Compound & Symmetry & Method & σ$_{abs}$/V for a small spherical nanoparticle in water at λ = 400–700 nm [μm²/μm³] \\
\hline
Hf$_3$ScRu$_4$ & P4/mmm & ML-r2SCAN & 11.3 \\